Rough figures, taken from calculations and perturbed at random

approximate hybrid DFT (HSE06) run on HfO₂ (Pca2₁, #29), vacancy–Sr complex (V_O–Sr_Hf) (remark: the host may rearrange around Sr_Hf–v_O(+2); the host may rearrange around Sr_Hf(+2)) finished: binding energy (positive if they attract) (Fermi level at the host's own trapped hole's level) = 0.33 eV